Ba4Rh2In3 (C2/m), (010) slab / ML-LDA / work function: 2.70 eV